Read every value below as a machine-learned estimate of what the stated method would give, not as a calculation or measurement. Some random noise has been added.

Result for the interface between Cu(001) and MgB2(10-11) (aluminium diboride type) containing 8.7e14 O atoms per square centimetre (remark: not checked against measurements), surrogate r2SCAN level, relaxed work of separation (impurity left on the energetically preferred surface): 0.80 J m-2.
The surrogate r2SCAN number for the relaxed separation work (lower of the values for leaving the impurity on the film or on the substrate) of Si-terminated RuSi(111) (caesium chloride type) coated with Pb(111), with 0.56 ML of C at the boundary (remark: not checked against measurements) is about 0.89 J m-2.
Evaluating the relaxed work of separation (cost per unit area of detaching the film, with the impurity on the more favourable face) for a film of Rh(001) on HfO2(101) (tetragonal zirconia structure) with C at 0.50 monolayer coverage at the interface (remark: not checked against measurements) with surrogate r2SCAN gives 0.7 J m-2.
Property: separation energy per unit area (after relaxation, impurity kept on the side that minimizes the energy); system: RuAl(110) deposited over 1.1e15 atoms/cm² of C on LaAlO3(10-14) (rhombohedral perovskite type) (remark: not checked against measurements); surrogate r2SCAN value: about 0.52 J m-2.
For the relaxed work of separation (impurity left on the energetically preferred surface) for NiAl(110) on LaScO3(100) (orthorhombic perovskite type) with S impurities at 7.7e14 cm⁻² where the two meet (remark: not checked against measurements), the surrogate r2SCAN value is about 0.71 J m-2.
Here the relaxed separation energy per unit area for the TiN(001)/Al-terminated Ti2AlC(0001) (211 MAX type) stack with H impurities at 1.1e15 cm⁻² between the layers (remark: this method has passed no lab check, and failed one on pairs that react) is given by surrogate r²SCAN+rVV10 as about 1.2 J m-2.
For an overlayer of Pd(111) on Al-terminated LiAlO2(101) (γ-LiAlO2 type) with C at a dose of 1.3e15 cm^-2 at the buried interface (remark: not checked against measurements), the surrogate r2SCAN relaxed film-substrate work of separation is about 0.4 J m-2.
What does surrogate r2SCAN give for the work of separation after relaxation of Sb(0001) on TaN(10-11) (ε-TaN structure) with C at a coverage of 0.71 ML trapped beneath the film (remark: not checked against measurements)? about 0.4 J m-2.
We consider the Rh(111)/Ga2O3(010) (β-gallia structure) junction incorporating an amount of B equivalent to 0.24 ML (remark: this method failed a lab check: a work of adhesion's change between two substrates), for which the surrogate r²SCAN+rVV10 work of separation (relaxed, with the impurity staying on whichever surface gives the lower energy) is 2.8 J m-2.
We consider a layer of Cu(001) on a substrate of MgB2(10-11) (aluminium diboride type) with 8.7 atoms/nm² of O sandwiched between them (remark: this method has passed no lab check, and failed one on pairs that react), for which the surrogate r²SCAN+rVV10 work of separation is 0.8 J m-2.
